1. P63/mmc Zr(10-11) on Fm-3m InTe(111), fit 3: ML-r2SCAN+rVV10 (remark: this method failed a lab check) W_sep 2.56 J m⁻²
2. a-Fe0.9Zn0.1O1.45 in contact with 4H-SiC: ML-r2SCAN with hybrid band edges (remark: a learned potential made the glass; this method failed a lab check) conduction band offset (CBO, Fe0.9Zn0.1O1.45 relative to 4H-SiC) -0.09 eV
3. NbRh/α-Ga2O3(0001) Schottky contact: ML-r2SCAN with HSE06 band edges (remark: this method failed a lab check) electron barrier height 0.57 eV
4. Sc2InBi5 [Cmmm]: ML-r2SCAN+rVV10 intraband plasma frequency 5.29 eV
5. V2C/GaP(110) Schottky contact: ML-r2SCAN meta-GGA specific interfacial energy 1.36 J m⁻²
6. Si4Ga [P4/nbm], neutral Si vacancy (V_Si), at the Si-rich extreme: ML-r2SCAN meta-GGA defect formation enthalpy ΔH_f 1.66 eV
7. Be2SiO4 [Pmn21]: ML-r2SCAN, quasi-harmonic to first order r2SCAN-calculated average linear thermal expansivity at T = 300 K 4.6 ppm/°C
8. ZnAlCrS4 [P3m1], (11-22) surface: ML-r2SCAN+rVV10 ionization potential (IP) 5.88 eV